cubic YMn2In3Ir2Au5 (No. 216)
functional: ML-r²SCAN
elastic constant (C12): 112 GPa

tetragonal GdAg7Pd36Pt28 (No. 107)
functional: ML-r²SCAN
interband ε2 (3 eV): 11.0

orthorhombic ordered Hf2ScAl1.5In1.5Ga3 (No. 69)
functional: ML-r²SCAN
reflectance (450 nm): 54.8 %

hexagonal HfFe6Ga4Si2 (No. 191)
functional: ML-r²SCAN
states at Fermi level: 0.302 per eV per atom

triclinic Na5Mg2TeI4Cl3 (No. 2)
functional: ML-r²SCAN+rVV10
cohesive energy with spin-orbit coupling: 2.93 eV/atom

tetragonal Cu3ReRh2 (No. 123)
functional: ML-r²SCAN
interband ε2 (5 eV): 6.70

monoclinic Al4FeCoPd2 (No. 10)
functional: ML-r²SCAN
reflectance (550 nm): 47.3 %

Sc5Ir4Pd (P4/mmm)
functional: ML-r²SCAN
interband ε2 (1.25 eV): 35.8

orthorhombic LaScAg2 (No. 38)
functional: ML-r²SCAN
highest plasma frequency: 3.34 eV

orthorhombic Ti2CoB2 (No. 65)
functional: ML-r²SCAN
elastic constant (C13): 117 GPa

trigonal InSi2BiO7 (No. 150)
functional: ML-r²SCAN
zero point energy: 81 meV/atom

orthorhombic Ba4AlSnH7 (No. 59)
functional: ML-r²SCAN
Poisson ratio: 0.235

Sc12O3Sn (P4/mmm)
functional: ML-r²SCAN
longitudinal sound speed: 6.25 km/s

Cu6AlZr (Pmm2)
functional: ML-r²SCAN
permittivity at 633 nm (ε1): -4.5

trigonal Lu2Hf3N4 (No. 164)
functional: ML-r²SCAN
colour CIELAB (L*): 70.9

MoCrB2 (I-4m2)
functional: ML-r²SCAN
density: 7.40 g/cm³